Approximate values from a learned model for real and hypothetical materials:

Calculations on the Pd3Ca/amorphous HfO2 interface, interfacial oxygen 4.5 nm⁻² with ML-r²SCAN (remark: a learned potential made the glass; this method failed a lab check) yield an effective workfunction Φ_eff of 4.90 eV.
With ML-r2SCAN with HSE06's shift, we obtain for Ge36Sb36Te28 glass (at.%) (remark: a learned potential made the glass; this method failed a lab check) an estimated Tauc optical gap of 0.27 eV.
With ML-r2SCAN+rVV10 with HSE06 band edges, we obtain for Ba(110) on GeO2(101) (rutile structure) a ΦBn of 0.22 eV.
Calculations on a neutral Sr vacancy in SrLa4Mg5 in Cmm2 (under strontium-rich conditions) with ML-r²SCAN yield an E_form of 1.47 eV.